Surrogate-model predictions

## bulk 2H-WS2, Ti on W's site next to a vacancy of W
estimated HSE06 results
remark: shallow levels aren't counted
position of the 0/-1 level above the VBM: 0.06 eV

## α-quartz GeO2 (space group P3121), complex of Cl at a site normally held by O and I substituting for O at nearest-neighbour separation
surrogate HSE06 results
remark: shallow levels aren't counted
+1/0 level, VBM-referenced: 4.9 eV

## zinc-blende ZnSe (space group F-43m), Al on Zn's site next to interstitial Be
ML-estimated HSE06 results
binding energy of the pair in charge state +3: -0.83 eV

## α-quartz SiO2, nearest-neighbor pair of substitutional Zn on the Si sublattice and a Cu atom occupying a Si site
surrogate HSE06 results
remark: shallow levels aren't counted
thermodynamic charge transition level (-2/-3) from the valence band: 4.07 eV